Surrogate-model predictions

Crystal & Symmetry & System & Method & Result \\
\hline
A-La$_{2}$O$_{3}$ & - & nearest-neighbor In$_{\mathrm{La}}$–Cr$_{\mathrm{i}}$ pair & ML-HSE06 & binding energy (positive if they attract) (Fermi level at mid-gap) 0.67 eV \\
zinc-blende GaAs & F-43m & Re on Ga's site next to interstitial Co & surrogate HSE06 & binding energy (positive if they attract) (Re_Ga(+1) + Co_i(+1) → Re_Ga–Co_i(+2)) -0.13 eV \\
wurtzite GaN & P63mc & Mg on Ga's site next to a vacancy of Ga & ML-predicted HSE06 & binding energy (positive if they attract) (Mg_Ga(-1) + v_Ga(-3) → Mg_Ga–v_Ga(-4)) -1.33 eV \\
4H-SiC & P63mc & Nb on Si's site next to P on Si's site & ML-HSE06 & binding energy (positive if they attract) (between neutral defects) 1.21 eV \\
Si & - & nearest-neighbor C$_{\mathrm{Si}}$–Pd$_{\mathrm{Si}}$ pair & ML-predicted HSE06 & binding energy (positive if they attract) (C_Si(0) + Pd_Si(-1) → C_Si–Pd_Si(-1)) 0.52 eV \\
monoclinic Ga$_{2}$O$_{3}$ & - & nearest-neighbor Ca$_{\mathrm{Ga}}$–Nb$_{\mathrm{Ga}}$ pair & ML-HSE06 & binding energy (positive if they attract) (Ca_Ga(-1) + Nb_Ga(0) → Ca_Ga–Nb_Ga(-1)) 0.12 eV \\
bixbyite In$_{2}$O$_{3}$ & #206 & nearest-neighbor C$_{\mathrm{O}}$–Co$_{\mathrm{i}}$ pair & ML-estimated HSE06 & binding energy (positive if they attract) (C_O(+2) + Co_i(+1) → C_O–Co_i(+3)) -0.13 eV \\
low quartz (SiO$_{2}$) & - & nearest-neighbor Al$_{\mathrm{Si}}$–N$_{\mathrm{O}}$ pair & ML-HSE06 & binding energy (positive if they attract) (Al_Si(0) + N_O(0) → Al_Si–N_O(0)) 1.55 eV \\
polar orthorhombic HfO$_{2}$ & #29 & nearest-neighbor W$_{\mathrm{Hf}}$–W$_{\mathrm{Hf}}$ pair & ML-predicted HSE06 & binding energy (positive if they attract) (W_Hf(+1) + W_Hf(+1) → W_Hf–W_Hf(+2)) 0.26 eV \\
diamond-cubic Ge & Fd-3m & vacancy of Ge next to interstitial N & surrogate HSE06 & binding energy (positive if they attract) (v_Ge(-1) + N_i(0) → v_Ge–N_i(-1)) 2.28 eV \\
ordered Hf$_{0.5}$Zr$_{0.5}$O$_{2}$ & #7 & nearest-neighbor In$_{\mathrm{Hf}}$–V$_{\mathrm{Zr}}$ pair, ordered alloy phase & surrogate HSE06 & binding energy (positive if they attract) (In_Hf(-1) + v_Zr(-4) → In_Hf–v_Zr(-5)) -0.41 eV \\
alpha-Al$_{2}$O$_{3}$ & #167 & nearest-neighbor Lu$_{\mathrm{Al}}$–N$_{\mathrm{O}}$ pair & ML-HSE06 & binding energy (positive if they attract) (Fermi level at the conduction band's bottom) -0.2 eV \\
C & #227 & nearest-neighbor In$_{\mathrm{C}}$–Pd$_{\mathrm{C}}$ pair & ML-predicted HSE06 & binding energy (positive if they attract) (between neutral defects) 3.71 eV \\
zinc-blende Si$_{0.5}$Ge$_{0.5}$ & - & nearest-neighbor Pd$_{\mathrm{Ge}}$–C$_{\mathrm{i}}$ pair, ordered alloy phase & ML-estimated HSE06 & binding energy (positive if they attract) (Fermi level at the conduction band's bottom) 0.99 eV \\
bromellite (BeO) & - & nearest-neighbor Cd$_{\mathrm{Be}}$–N$_{\mathrm{O}}$ pair & ML-HSE06 & binding energy (positive if they attract) (Cd_Be(-2) + N_O(-1) → Cd_Be–N_O(-3)) -0.89 eV \\
MgO & - & nearest-neighbor B$_{\mathrm{Mg}}$–Co$_{\mathrm{i}}$ pair & surrogate HSE06 & binding energy (positive if they attract) (Fermi level at the conduction band's bottom) 2.7 eV \\
zinc-blende InP & F-43m & Ga on P's site next to a vacancy of P & ML-predicted HSE06 & binding energy (positive if they attract) (Ga_P(-2) + v_P(+1) → Ga_P–v_P(-1)) 0.93 eV \\
tetragonal rutile SnO$_{2}$ & - & nearest-neighbor Si$_{\mathrm{Sn}}$–Si$_{\mathrm{Sn}}$ pair & ML-estimated HSE06 & binding energy (positive if they attract) (between neutral defects) 0.27 eV \\
InGaZnO4 & P2/m & Ga on Zn's site next to Ti on In's site, an ordered alloy & surrogate HSE06 & binding energy (positive if they attract) (Ga_Zn(+1) + Ti_In(+1) → Ga_Zn–Ti_In(+2)) -0.29 eV \\
rutile TiO$_{2}$ & #136 & nearest-neighbor F$_{\mathrm{O}}$–Si$_{\mathrm{O}}$ pair & ML-estimated HSE06 & binding energy (positive if they attract) (F_O(0) + Si_O(-1) → F_O–Si_O(-1)) 0.18 eV \\
wurtzite AlN & P63mc & Be on Al's site next to Fe on Al's site & ML-HSE06 & binding energy (positive if they attract) (Be_Al(-1) + Fe_Al(-1) → Be_Al–Fe_Al(-2)) -0.43 eV \\
HfSiO4 & I41/amd & Te on O's site next to a vacancy of O & surrogate HSE06 & binding energy (positive if they attract) (Te_O(+2) + v_O(+2) → Te_O–v_O(+4)) 0.27 eV \\
2H-WSe2 & P63/mmc & Nb on W's site next to interstitial Be & ML-estimated HSE06 & binding energy (positive if they attract) (Fermi level at the valence band's top) 1 eV \\
rutile GeO$_{2}$ & #136 & nearest-neighbor S$_{\mathrm{O}}$–F$_{\mathrm{i}}$ pair & surrogate HSE06 & binding energy (positive if they attract) (S_O(+2) + F_i(+1) → S_O–F_i(+3)) 2.62 eV \\
α-SnO & P4/nmm & F on O's site next to interstitial Cr & ML-HSE06 & binding energy (positive if they attract) (F_O(+1) + Cr_i(+1) → F_O–Cr_i(+2)) -0.15 eV \\
monoclinic ZrO$_{2}$ & - & nearest-neighbor Ta$_{\mathrm{Zr}}$–K$_{\mathrm{i}}$ pair & ML-estimated HSE06 & binding energy (positive if they attract) (Fermi level at the conduction band's bottom) 0.32 eV \\
zircon-type ZrSiO$_{4}$ & - & nearest-neighbor Hf$_{\mathrm{Zr}}$–La$_{\mathrm{Zr}}$ pair & ML-predicted HSE06 & binding energy (positive if they attract) (Fermi level at mid-gap) 0.05 eV \\
B4 zinc monoxide & - & pair made of F incorporated on the O sublattice and B incorporated on the Zn sublattice & ML-predicted HSE06 & binding energy (positive if they attract) (between neutral defects) -0.25 eV \\
beta-Si$_{3}$N$_{4}$ & - & nearest-neighbor Ti$_{\mathrm{Si}}$–Zr$_{\mathrm{Si}}$ pair & ML-estimated HSE06 & binding energy (positive if they attract) (Ti_Si(-1) + Zr_Si(-1) → Ti_Si–Zr_Si(-2)) -0.01 eV \\
cubic Sc$_{2}$O$_{3}$ & - & nearest-neighbor F$_{\mathrm{O}}$–Cr$_{\mathrm{i}}$ pair & surrogate HSE06 & binding energy (positive if they attract) (F_O(+1) + Cr_i(+2) → F_O–Cr_i(+3)) -0.5 eV \\